Neural-network predictions

When the (101) facet of TiAl2Ge (titanium aluminum germanide) (I-4m2) is calculated with ML-LDA, the work function is 4.5 eV. We ran ML-r²SCAN on the (30-1) facet of MgVSi (magnesium vanadium silicide) (P2/m) and found that its work function is 4.0 eV.